Output of a DFT surrogate for possibly hypothetical materials (not simulated directly).

Task: estimate the ML-r2SCAN result for CsAu2In2 [C2/m].
Answer: intrinsic resistivity at 300 K 39.7 μΩ-cm

Task: estimate the ML-r2SCAN result for Si17.1Ta15.7Y2.1O42.3N22.8 glass (remark: a learned potential made the glass).
Answer: estimated gap with tail states 2.52 eV

Task: estimate the ML-r2SCAN result for Y2F2(CN2) [P2/c].
Answer: bulk modulus B0 102 GPa

Q: What does ML-r²SCAN+rVV10 give for Sn20.1Si5.8W4.8Al1.3O68.1 glass (remark: a learned potential made the glass)?
A: The Young's modulus is 93 GPa.

Task: estimate the ML-r²SCANh result for Cu2Sn3O8 [P63mc].
Answer: electronic contribution to the dielectric constant 4.22

Task: estimate the ML-r2SCAN result for Cs2(NH3)2C2 [C2/m].
Answer: hole effective mass 5.2 m_0

Task: estimate the ML-r2SCAN result for Nb in the Al matrix (T = 650 K).
Answer: grain boundary segregation free energy -0.37 eV

Q: What does an ML model of a dielectric-dependent hybrid + SOC give for the Ba0.5Sr0.5ZrO3–KTaO3 heterointerface on SrZr0.25Ti0.75O3(001) (remark: this method failed a lab check)?
A: The ΔEc (KTaO3 relative to Ba0.5Sr0.5ZrO3) is -1.55 eV.

Q: What does ML-r2SCAN give for a neutral O vacancy in ZnTi6O4 [Cmcm] (O-rich)?
A: The defect formation energy is 5.29 eV.

Q: What does ML-r²SCAN+rVV10 with HSE06 band edges give for the NiSi2(111)/1L-HfS2 junction (remark: this method failed a lab check)?
A: The n-type SBH is 0.35 eV.

Task: estimate the ML-r2SCAN result for Co3NiGe8 [Pm-3m].
Answer: αV/3 at 300 K 12.0 ppm/°C

Q: What does ML-r2SCAN give for Ti2AlC on H-terminated diamond(001)?
A: The interfacial energy γ is 1.62 J/m2.

Task: estimate the ML-r²SCAN+rVV10 result for amorphous Si51Zr39Sc10 oxide (remark: a learned potential made the glass).
Answer: volumetric mass density 3.61 g/cm^3

Q: What does ML-r2SCAN give for a neutral O vacancy in Y3ErO6 [Ia-3] (O-rich)?
A: The defect formation energy is 7.06 eV.

Task: estimate the ML-r2SCAN result for Y4GeS8 [F-43m].
Answer: estimated band gap 0.57 eV

Task: estimate the ML-r2SCAN result for Ba3CaB8Te16 [Pba2].
Answer: electronic contribution to the dielectric constant 7.01